amorphous Hf40Ta31Ge29 oxide was studied in ML-r²SCAN+rVV10 (remark: a learned potential made the glass), where its Young's modulus equals 97 GPa. RbI(100)/BaSiN2(010) was studied in ML-r²SCAN+rVV10 with HSE06 band edges, where its valence band lineup (RbI measured from BaSiN2) equals -2.7 eV. S migration by the interstitial mechanism in Ti3S4 (space group P6/mmm) (path: the easiest) was studied in ML-r²SCAN on a learned potential's paths, where its migration energy equals 0.7 eV. Within ML-DFT-r2SCAN, Ir dissolved in Al at 600 K is found to have a grain-boundary segregation free energy ΔG_seg of -0.6 eV.